Estimated by a model fitted to DFT

At the estimated r²SCAN+rVV10 level, orthorhombic MoP₂(010) on top of orthorhombic Y₄C₅(010) shows a separation work of 2.6 J m⁻².
At the estimated r²SCAN+rVV10 level, tetragonal CaMoO₄(001) on top of tetragonal Ba₃SiO₅(001) shows a separation work of 0.8 J m⁻².